Machine-learning estimates, not calculations

HfO2 [Pca21], one Co atom in an interstitial position next to C at a site normally held by Hf
functional: ML-HSE06
binding energy (attraction positive) for C_Hf(0) + Co_i(+2) → C_Hf–Co_i(+2): 1.69 eV

rock-salt MgO, first-neighbour pair formed by C substituting for Mg and a single Na atom replacing Mg
functional: ML-estimated HSE06
binding energy (positive if they attract) (between neutral defects): 4.64 eV

4H-SiC [P63mc], Se substituting for C adjacent to substitutional Ga on the Si site
functional: surrogate HSE06
binding energy of the neutral pair: 3.27 eV

θ-aluminum(III) oxide, Hf-for-Al substitution next to interstitial vanadium
functional: ML-estimated DFT-HSE06
remark: shallow levels aren't counted
transition level above valence band (+1/0): 5.11 eV

monoclinic ZrO2, Mo_Zr substitution beside a La_Zr substitution
functional: estimated HSE06
charge-neutral pair binding energy: 2.9 eV

wurtzite GaN, interstitial Mn atom with charge +3
functional: ML-estimated HSE06
migration barrier: 1.37 eV

germanium, germanium vacancy beside tantalum at a germanium site
functional: ML-HSE06
remark: shallow levels aren't counted
transition level above valence band (0/-1): 0.09 eV

α-quartz SiO2, nearest-neighbor pair of a Te atom occupying an O site and S in place of one O atom
functional: ML-predicted HSE06
binding energy (positive if they attract) (S_O(+1) + Te_O(+1) → S_O–Te_O(+2)): 1.17 eV

monoclinic Ga2O3, N_O-Sn_Ga complex
functional: estimated HSE06
neutral complex dissociation energy: 2.48 eV

quartz-type GeO2, nearest-neighbour pair of the Mo_Ge substitutional defect and a single C interstitial
functional: surrogate HSE06
equilibrium binding energy at the host's own trapped hole's level: -2.29 eV

BN, I_N-V_N pair in charge state +3, hexagonal
functional: surrogate r2SCAN
activation energy for migration: 5.23 eV

zinc-blende GaP [F-43m], Se_P-V_P complex
functional: surrogate HSE06
pair binding energy at total charge +2: -0.11 eV